Machine-learning estimates, not calculations

α-quartz SiO2 in P3221, nearest-neighbor pair of a Cr interstitial and Ca substituting for Si | ML-predicted HSE06 | stabilization energy of the pair in Ca_Si(0) + Cr_i(+2) → Ca_Si–Cr_i(+2): 2.48 eV